Properties predicted by machine learning for known or invented materials (not simulated directly)

InAlAs₂ (001) contacted by TiAl₂ | ML-r2SCAN meta-GGA | interface energy 0.86 J/m²
N-terminated diamond (110) contacted by LaS | ML-r2SCAN meta-GGA | interface energy 4.75 J/m²
ZnTe (110) contacted by VRh₃ | ML-r2SCAN meta-GGA | interface energy 0.96 J/m²
Si (100) contacted by ZrCr₂, with Al segregated at the interface | ML-r2SCAN meta-GGA | interface energy -0.02 J/m²
InAlP₂ (001) contacted by Zr₂Si | ML-r2SCAN meta-GGA | interface energy -0.11 J/m²
NbCrN on AlN(0001) | ML-r2SCAN meta-GGA | interface energy 0.72 J/m²
VPt3 on SiGe(110) | ML-r2SCAN meta-GGA | interface energy -0.56 J/m²
NbGe2 on GaP(001) | ML-r2SCAN meta-GGA | interface energy 1.16 J/m²